Surrogate-model predictions

Formula & Symmetry & System & Functional & Remark & Result \\
\hline
monoclinic hafnium oxide & P21/c, #14 & aluminum–iron complex (Al_Hf–Fe_i) & ML-predicted hybrid DFT (HSE06) & shallow levels aren't counted & transition level ε(0/-1) measured from the VBM 4.03 eV \\
α-alumina & - & lithium–nickel complex (Li_Al–Ni_i) & surrogate hybrid DFT (HSE06) & - & binding energy (positive means attraction) for EF at the VBM 1.01 eV \\
SiC (silicon carbide) & F-43m, #216 & titanium diffusing interstitially, 3C, doubly positive & estimated hybrid DFT (HSE06) & - & migration barrier 2.58 eV \\
monoclinic gallium oxide & - & molybdenum–tin complex (MoGa–SnGa) & surrogate hybrid DFT (HSE06) & - & binding energy (positive means attraction) for EF at midgap -0.37 eV \\
monoclinic ZrO2 & P21/c & Si on O's site next to W on Zr's site & ML-estimated hybrid DFT (HSE06) & shallow levels aren't counted & transition level ε(+4/+2) measured from the VBM 2.4 eV \\
Si (silicon) & - & hydrogen–silicon complex (H_i–Si_i) & ML-predicted hybrid DFT (HSE06) & - & binding energy (positive means attraction) for EF at the CBM 1.79 eV \\